Provenance: each value below was estimated by a machine-learned model emulating the named method, and none was calculated or measured. Some random noise has been added.

At the estimated HSE06 level, the neutral-state binding energy for an extra Hf atom between lattice sites and an interstitial S atom side by side in zinc-blende ZnSe is 3.16 eV.
When a pair of adjacent defects in GaAs comprising an interstitial C atom and a single Co interstitial is treated with estimated HSE06, the association energy (energy released on pairing, with all species neutral) is 2.1 eV.
Turning to the nearest-neighbour configuration of the H interstitial and the Sb-on-O substitution in GeO2 (P3121), the estimated HSE06 neutral binding energy (referenced to the two isolated neutral defects, positive if pairing is favoured) amounts to about 1.5 eV.
Going by estimated HSE06, the neutral-state binding energy for the 1NN complex of one C atom in an interstitial position with the B-on-Hf substitution in monoclinic HfO2 should be about 3.4 eV.
The value we adopt for the estimated HSE06 defect-pair binding energy of monoclinic HfO2 containing the W_Hf substitutional defect and Si substituting for O as nearest neighbours (remark: all defects neutral) is 0.1 eV.
In this work, the binding energy (separated minus paired, all defects neutral) for GeO2 (P3121) containing the W-on-Ge substitution and S occupying one O site as nearest neighbours at the estimated HSE06 level is about 0.88 eV.
Entry for the 1NN complex of Bi occupying one O site with the Pt_i defect in TiO2 (I41/amd): estimated HSE06 pair binding energy (energy of the isolated neutral defects minus that of the neutral pair) = about 3.0 eV.
Result for the 1NN complex of the Re-on-In substitution with an empty Ga lattice site in InGaZnO4 (remark: all defects neutral), estimated HSE06 level, pair binding energy: about 2.7 eV.
For the defect binding energy (pair and separate parts all uncharged, positive means bound) for Cu substituting for In immediately neighbouring Sb substituting for In in bixbyite In2O3, the estimated HSE06 value is 2.43 eV.
